Surrogate-model predictions

Calculations on Cd migration by the vacancy mechanism in SiC [F-43m] (3C, on C's site, paired with a vacancy of C, charge -1) with estimated HSE06 yield a long-range migration barrier of 4.97 eV.